Values estimated by a neural network (not calculations):

When the Ga(Mg) defect in rhombohedral CaMg2Ga2P4 [R-3m, no. 166] (under the most favorable growth conditions for the defect) is calculated with ML-r2SCAN with HSE06 band edges (remark: further charges may be stable), the defect formation energy E^f for a mid-gap Fermi level is 0.30 eV. We ran ML-r2SCAN with HSE06 band edges on the N(Ge) defect in tetragonal Ta2FePtGe2 [I-42d, no. 122] (under the most favorable growth conditions for the defect) (remark: further charges may be stable) and found that its defect formation energy E^f for a mid-gap Fermi level is 6.03 eV. When interstitial Cu in CuIrS2 [P21/m] (in the growth that favours it most) is calculated with ML-r2SCAN+rVV10 with HSE06 band edges (remark: further charges may be stable), the defect formation energy E^f for a mid-gap Fermi level is 1.22 eV. When Al on Mg's site in CaMg(CO3)2 [R-3] (in the growth that favours it most) is calculated with ML-r2SCAN with HSE06 band edges (remark: further charges may be stable), the defect formation energy E^f for a mid-gap Fermi level is 0.71 eV. We ran an ML model of the study of a defect (r2SCAN, against HSE06's band edges) on the Ni(i) defect in triclinic Ag2CuAsO4 [P1, no. 1] (remark: further charges may be stable) and found that its formation energy of the defect with the Fermi level at mid-gap, under growth conditions that favour it is 1.95 eV. When Li vacancy in LiAlSeO [Cc] (in the growth that favours it most) is calculated with ML-r2SCAN with HSE06 band edges (remark: further charges may be stable), the defect formation energy E^f for a mid-gap Fermi level is 0.70 eV. We ran an ML model of the study of a defect (r2SCAN, against HSE06's band edges) on the Co(O) defect in alpha-NaCuPO4 (remark: further charges may be stable) and found that its formation energy of the defect with the Fermi level at mid-gap, under growth conditions that favour it is 3.31 eV. When the H(i) defect in cubic Zn4Te3Se [P-43m, no. 215] is calculated with an ML model of the study of a defect (r2SCAN+rVV10, against HSE06's band edges) (remark: further charges may be stable), the formation energy of the defect with the Fermi level at mid-gap, under growth conditions that favour it is 2.13 eV. We ran ML-r2SCAN+rVV10 with HSE06 band edges on As on Se's site in GaSe2 [P1] (in the growth that favours it most) (remark: further charges may be stable) and found that its defect formation energy E^f for a mid-gap Fermi level is 0.74 eV. When the V(H) defect in triclinic NH4TlBr3 [P1, no. 1] (under the most favorable growth conditions for the defect) is calculated with ML-r2SCAN with HSE06 band edges (remark: further charges may be stable), the defect formation energy E^f for a mid-gap Fermi level is 1.10 eV. When the Ge(Sn) defect in tetragonal Cd2SnSiP4 [I-4, no. 82] (under the most favorable growth conditions for the defect) is calculated with ML-r2SCAN with HSE06 band edges (remark: further charges may be stable), the defect formation energy E^f for a mid-gap Fermi level is 0.06 eV. We ran ML-r2SCAN with HSE06 band edges on the Ta(i) defect in monoclinic LaTaO4 [P2/c, no. 13] (under the most favorable growth conditions for the defect) (remark: further charges may be stable) and found that its defect formation energy E^f for a mid-gap Fermi level is 1.14 eV.